Estimates, from a fitted model

Each compound, then its ML-estimated elastic constant C13 [GPa]
Ba5TiSn3: 17.8
Sr4Zn8Si3O18: 76
Sc4Zn5Se11: 35.3
Se5SiB2: 10.6
Sn4S3: 20.4
LiMn2Pt2: 100
Eu2Sc2Sn3O12: 112
Cr0.97Sn3.03: 37.5
Re0.08Hf0.92: 77
Sb2Se3Cl16: 5.4
ZnSe4: 18.7
La1.71Sr0.29CuO4: 99
Ca(HS)2: 8.8
FeLu0.8O3Sc0.2: 133
N2NiSn: 112
ScTa2: 84
CoB2: 189
FePO3: 62
RbTlSe2 (R-3m): 10.6
DySn2I7: 10.1
TbPtGe5 (P4/mmm): 63
RbNaSeO4: 19.7
CaSc2: 23.6
K0.04Rb0.96N3: 11.1